# Learned estimates of DFT results

[ML-DFT-r2SCAN] LiLuGe2O6 in R3: formation energy from the elements = -2.41 eV/atom
[ML-r2SCAN+rVV10] Ca3ScSb3 in Pnma: formation energy from the elements = -1.20 eV/atom